# Output of a DFT surrogate for real and hypothetical materials

ML-r2SCAN+rVV10 with HSE06 band edges run on Bi4(P2Se6)3 in P2_1/c, substitutional F impurity at the Se site (remark: further charges may be stable) finished: (+/0) CTL above the VBM = 1.5 eV
ML-HSE06 + spin-orbit coupling run on Zn0.5625Cd0.4375Se0.75Te0.25–AlAsSb (Sb fraction 0.75) heterointerface, pseudomorphic on ZnTe(001) (remark: this method failed a lab check) finished: conduction band discontinuity ΔEc (positive if higher in AlAs0.25Sb0.75) = 0.8 eV
ML-r2SCAN run on stack with Nb oxide between amorphous SiO2 and amorphous HfO2 (remark: a learned potential made the glass; this method failed a lab check; the HfO2 is largely crystalline) finished: Vth shift = -0.24 V
ML-PBEsol run on Pd6B in C2/c, (001) surface finished: surface energy σ = 1.7 J/m²